lithium peroxide (Li<sub>2</sub>O<sub>2</sub>) in No. 194, Cl<sub>O</sub> defect
functional: ML-HSE06
remark: further charges may be stable
(1+/0) CTL above the VBM: 0.9 eV

Ga<sub>2</sub>IrNi<sub>3</sub> (11-1) in No. 10
functional: ML-r2SCAN
surface energy: 1.8 J/m^2